# Values estimated by a neural network (not simulated directly)

When Ba2SrBr6 (space group P-62m) (at 300 K) is calculated with ML-r²SCAN+rVV10, the isotopically pure lattice thermal conductivity is 0.8 W/(m K).
We ran ML-r²SCAN with HSE06 band edges on Mg2Er/Ge(111) (remark: this method failed a lab check; 4f levels left out) and found that its electron barrier is 0.4 eV.
When triclinic Ba3Si3Ge2O13 (space group No. 1) is calculated with ML-r2SCAN, the estimated band gap is 4.8 eV.
We ran ML-HSE06 on a substitutional magnesium impurity at the boron site (Mg_B) in trigonal Ag6B6TeSe9S2 (space group No. 152) (remark: further charges may be stable) and found that its transition level above valence band (0/-1) is 0.2 eV.
We ran ML-HSE06 on a substitutional yttrium impurity at the strontium site (Y_Sr) in monoclinic Bi3Sr6As (space group No. 14) (remark: further charges may be stable) and found that its transition level above valence band (+1/0) is 1.0 eV.
We ran ML-r²SCAN with HSE06 band edges on NbB/BeTe(110) (remark: this method failed a lab check) and found that its electron barrier is 1.6 eV.
When Zn migration by the interstitial mechanism in Y3Zn3N (space group Fd-3m) (path: the easiest) is calculated with ML-r²SCAN on a learned potential's paths, the migration barrier is 0.5 eV.
We ran ML-HSE06 with spin–orbit coupling on GaAs0.375P0.625/Al0.3125Ga0.6875P on GaAs0.875P0.125(001) (remark: this method failed a lab check) and found that its hole barrier from the first layer into the second is 0.3 eV.